Surrogate-model predictions (not simulated directly)

| crystal | symmetry | case | method | remark | result |
|---|---|---|---|---|---|
| Pd10CuSb5 | I422 | - | ML-r2SCAN | - | formation energy -0.37 eV/atom |
| C14H18Cl2N2O2 | P-1 | - | ML-HSE06 | - | predicted band gap 3.74 eV |
| glassy SnAlGaOx (Sn:Al:Ga = 61:30:9) | - | - | ML-r2SCAN with HSE06's shift | a learned potential made the glass; this method failed a lab check | predicted Tauc gap 2.76 eV |
| hexagonal Sr (0001) grown on cubic CoGa (110) | - | - | ML-r2SCAN+rVV10 | this method failed a lab check | work of separation 2.03 J/m² |
| amorphous Mg1O0.86N0.1 on 4H-SiC | - | - | ML-r2SCAN with hybrid band edges | a learned potential made the glass; this method failed a lab check | electron barrier -0.79 eV |
| P₂CuSbS₄(101) | I4̄2m | - | ML-r2SCAN+rVV10 | - | surface energy 0.24 J/m2 |
| WIr/AlGaAs₂ (001) interface | - | - | ML-r2SCAN with HSE06 band edges | this method failed a lab check | electron barrier 0.93 eV |
| BiRuSe | P2₁/c | substitutional F on the Se site, defect formation energy minimized over growth conditions | ML-r2SCAN with HSE06 band edges | further charges may be stable | formation energy with Fermi level in mid gap 2.28 eV |